Machine-learning estimates for real and hypothetical materials (not calculations):

Crystal  Symmetry  Theory  Interband contribution to ε<sub>2</sub> at 1.25 eV
ScPd<sub>9</sub>Mg<sub>2</sub>  P4/mmm  ML-r2SCAN meta-GGA  19.0
Sr<sub>2</sub>IrCu<sub>3</sub>Sb<sub>4</sub>  Pmm2  ML-r2SCAN meta-GGA  17.8
YRu<sub>4</sub>B<sub>4</sub>  P4<sub>2</sub>/n  ML-r2SCAN meta-GGA  20.0
Sc<sub>15</sub>TaTi<sub>2</sub>As<sub>6</sub>C<sub>12</sub>  Cm  ML-r2SCAN meta-GGA  12.3
LaMgRhIn<sub>3</sub>  Pmma  ML-r2SCAN meta-GGA  28.6
Ag<sub>5</sub>ZnSb  P4/mmm  ML-r2SCAN meta-GGA  21.6
NpCo2  Fd-3m  ML-r2SCAN meta-GGA  48.1
Th<sub>6</sub>GaTe  R-3  ML-r2SCAN meta-GGA  49.0
Hf<sub>3</sub>Ir<sub>2</sub>Ge  P4/mmm  ML-r2SCAN meta-GGA  30.8
CrSSe2  R-3m  ML-r2SCAN meta-GGA  8.2
Yb<sub>4</sub>Ge<sub>2</sub>Sr  Cmmm  ML-r2SCAN meta-GGA  14.6
Zr<sub>3</sub>Pt<sub>2</sub>AuAl<sub>3</sub>  P6<sub>3</sub>/mmc  ML-r2SCAN meta-GGA  30.8
VCr4Tl  F-43m  ML-r2SCAN meta-GGA  44.4
Ag<sub>4</sub>As<sub>3</sub>S  Cmmm  ML-r2SCAN meta-GGA  14.0
CaNi<sub>2</sub>Rh  Pmmn  ML-r2SCAN meta-GGA  33.2
Sr<sub>2</sub>PdSi<sub>3</sub>  Fmmm  ML-r2SCAN meta-GGA  12.7
SrCo<sub>2</sub>Al<sub>5</sub>  Immm  ML-r2SCAN meta-GGA  22.7
Au<sub>6</sub>CoIr<sub>2</sub>Pt  R3  ML-r2SCAN meta-GGA  42.7
Y2CoTeSe2  P2/m  ML-r2SCAN+rVV10  5.44
SmRu4O4  I41/acd  ML-r2SCAN meta-GGA  13.7
NiPtCuIn  Pmmm  ML-r2SCAN meta-GGA  37.3
Mg<sub>4</sub>Pt<sub>2</sub>InAl  P-3m1  ML-r2SCAN meta-GGA  11.0
Sc<sub>5</sub>MoP<sub>2</sub>  P-4m2  ML-r2SCAN meta-GGA  28.0
La6CoGa3  Pmm2  ML-r2SCAN meta-GGA  34.2
Co<sub>2</sub>P<sub>3</sub>  C2/m  ML-r2SCAN meta-GGA  15.2
HoAuIn  P-62m  ML-r2SCAN meta-GGA  37.0
CaAu<sub>2</sub>As  Fm-3m  ML-r2SCAN meta-GGA  18.7
Sc5Pd6Al  Immm  ML-r2SCAN meta-GGA  12.7
BaZnN  P4/mmm  ML-r2SCAN meta-GGA  2.74
Pt2AuZn2  C2/c  ML-r2SCAN meta-GGA  24.8
Cu4 Mg3 Sc1 Ta1 Y1  Imm2  ML-r2SCAN meta-GGA  30.0
Ti2PdC  R-3m  ML-r2SCAN meta-GGA  25.4